Properties predicted by machine learning for known or invented materials:

1. Li8Ta2O9 (P-1): ML-r²SCAN static relative permittivity 17.3
2. Sn4(CO3)Br6·H2O (P2_1/m): ML-r2SCAN and r2SCAN+rVV10 static relative permittivity 23.6
3. Lu2Sn3O12 (Pbcn): ML-HSE06 static relative permittivity 8.6
4. Mg6FeO8 (Fm-3m): ML-r2SCAN+U and HSE06 static relative permittivity 8.8
5. zinc metasilicate (ZnSiO3) (P2_1/c): ML-r2SCAN+U and HSE06 static relative permittivity 7.8
6. Cu3VTe3Se (R3m): ML-r2SCAN and r2SCAN+rVV10 static relative permittivity 10.3
7. iron(II) bromide (FeBr2) (C2/m): ML-r2SCAN+U+rVV10 and HSE06 static relative permittivity 6.9
8. BaSrTi12O26 (R3m): ML-r2SCANh static relative permittivity 45.2